Approximate values from a learned model for possibly hypothetical materials:

ML-HSE06 with spin–orbit coupling predicts that In0.1875Al0.1875Ga0.625P/AlP0.9375Sb0.0625 on Al0.125Ga0.875P(001) (remark: this method failed a lab check) has a valence band offset E$_v$(In$_{0.1875}$Al$_{0.1875}$Ga$_{0.625}$P) − E$_v$(AlP$_{0.9375}$Sb$_{0.0625}$) of 0.14 eV. ML-HSE06 with spin–orbit coupling predicts that the Mg$_{0.25}$Zn$_{0.75}$O/In$_{0.375}$Al$_{0.5}$Ga$_{0.125}$N heterojunction on In$_{0.25}$Ga$_{0.75}$N(0001) (remark: this method failed a lab check) has a valence band offset E$_v$(Mg$_{0.25}$Zn$_{0.75}$O) − E$_v$(In$_{0.375}$Al$_{0.5}$Ga$_{0.125}$N) of -0.20 eV. ML-HSE06 with spin–orbit coupling gives the Zn$_{0.6875}$Cd$_{0.3125}$S$_{0.125}$Se$_{0.875}$/In$_{0.5}$Ga$_{0.5}$P heterojunction on AlAs(001) (remark: this method failed a lab check) a valence band offset E$_v$(Zn$_{0.6875}$Cd$_{0.3125}$S$_{0.125}$Se$_{0.875}$) − E$_v$(In$_{0.5}$Ga$_{0.5}$P) of -0.37 eV. ML-HSE06 with spin–orbit coupling gives the In$_{0.8125}$Ga$_{0.1875}$As/Zn$_{0.75}$Mg$_{0.25}$S$_{0.3125}$Te$_{0.6875}$ heterojunction on InP(001) (remark: this method failed a lab check) a valence band offset E$_v$(In$_{0.8125}$Ga$_{0.1875}$As) − E$_v$(Zn$_{0.75}$Mg$_{0.25}$S$_{0.3125}$Te$_{0.6875}$) of 0.41 eV.